Machine-learning estimates, not calculations

Calculations on Fm-3m Yb(111) on P-3m1 HfS2(0001) with surrogate r2SCAN+rVV10 (remark: this method failed a lab check: work of separation) yield a work of separation of 1.8 J/m².

Calculations on Na (110) in contact with Nb2O5 (110) with surrogate r2SCAN+rVV10 (remark: this method failed a lab check: a work of adhesion's change between two substrates) yield a work of separation of 1.4 J/m².

With surrogate r2SCAN+rVV10, we obtain for BaAgSb (0001) (P63/mmc) on a MoS2 (0001) (P63/mmc) substrate a work of separation of 0.6 J/m².

With surrogate r2SCAN+rVV10, we obtain for Na2HgO2 (110) (I4/mmm) on a BeO (11-20) (P63mc) substrate a work of separation of 1.1 J/m².

With surrogate r2SCAN+rVV10, we obtain for Mo (110) (Im-3m) on a ZrN (100) (Fm-3m) substrate a work of separation of 3.2 J/m².

With surrogate r2SCAN+rVV10, we obtain for Mg (0001) in contact with HfN (001) (remark: this method has passed no lab check, and failed one on pairs that react) a work of separation of 1.4 J/m².

Calculations on CrSb (0001) (P63/mmc) on a C (111) (Fd-3m) substrate with surrogate r2SCAN+rVV10 (remark: this method failed a lab check: work of separation) yield a work of separation of 4 J/m².

Calculations on Nb3Au (110) (Pm-3n) on a NbAs (001) (I41md) substrate with surrogate r2SCAN+rVV10 yield a work of separation of 4.5 J/m².